ML estimates for possibly hypothetical materials:

With ML-DFT-r2SCAN, we obtain for Ba2GaTiO6 in Fm-3m a predicted band gap of 0.00 eV.

With ML-DFT-r2SCAN, we obtain for trigonal Hf3Ni2Rh2As4 in #147 a plasma frequency of 2.25 eV.

With ML-DFT-r2SCAN, we obtain for the (112) surface of Hf3P2 in Pnma a work function of 3.75 eV.

Calculations on triclinic Lu2ZrO5 in #1 with ML-DFT-r2SCAN yield an electronic permittivity by r2SCAN of 4.06.